Surrogate-model predictions

cubic LaPd3(111)/hexagonal MoN(11-20) junction by ML-predicted r²SCAN+rVV10 → W_sep 3.14 J m-2
orthorhombic ZrSi(111)/bcc Ta(111) junction by ML-predicted r²SCAN+rVV10 → W_sep 3.47 J m-2